Estimates, from a fitted model

# ML-estimated band gap [eV]; ML-estimated coefficient of thermal conductivity [W/(m K)]
SbH$_{4}$NBr$_{6}$ is 2.57 0.66
CsRbBi8Se13 is 0.52 0.50
Cu$_{0.92}$V$_{0.08}$Br [F$\bar{4}$3m, #216] is 2.15 1.0
HgCr1.8Al0.2Se4 is 0.74 1.5
La$_{3.9}$Zr$_{0.1}$In$_{5}$S$_{13}$ is 1.60 1.0
Pb$_{3}$Mg$_{0.99}$Mn$_{0.01}$Nb$_{2}$O$_{9}$ is 3.32 1.4
BaGe$_{0.03}$Si$_{6.97}$N$_{10}$ [Pc, #7] is 4.43 11
Tb0.2La0.8OBr is 5.19 2.1
Li3P1.2V0.8H7O10 is 3.81 1.5
Na2Mo2Se2O11 is 3.47 1.7
Ca$_{0.75}$Sr$_{0.25}$MnO$_{3}$ is 1.46 2.6
SiAsPbI2Br is 1.80 0.41
AlV4Se8 is 0.18 2.0
NaSmAs$_{2}$S$_{6}$ is 2.04 0.8
HoFeS$_{3}$ is 0.79 1.7
Be$_{0.9}$Ni$_{0.1}$O is 5.31 18
Sn$_{0.92}$Co$_{0.08}$O$_{2}$ is 3.58 32
SmMg0.01Zn0.99AsO is 1.91 3.0
YHg$_{0.6}$Cl$_{0.4}$O$_{3}$ is 3.82 1.4
Ca$_{0.05}$Sr$_{0.95}$SnO$_{3}$ is 4.30 3.8
TcTe$_{1.98}$S$_{0.02}$ is 0.27 3.3
In$_{2}$SiAg$_{2}$S$_{2.82}$O$_{3.18}$ is 2.36 1.1
Ba$_{2}$GeAs$_{2}$ is 0.70 1.1
Na$_{0.3}$K$_{0.7}$BiSe$_{2}$ [R$\bar{3}$m, #166] is 0.87 0.65
LiSiGa6 is 0.94 11
Ga$_{2}$Si$_{3}$ is 0.89 9
AgNdS$_{6}$V$_{2}$ is 0.70 0.8
Tl0.2K0.8InSe2 is 2.12 0.61
NaCl$_{0.94}$Br$_{0.06}$ is 8.08 3.9
GeRb3S6 [P63/mcm] is 2.71 0.71
Pr$_{2}$Mo$_{2}$O$_{9}$ [P2$_{1}$/c, #14] is 3.27 2.2
Ca$_{3}$Si$_{0.64}$Ge$_{0.36}$O is 0.82 1.4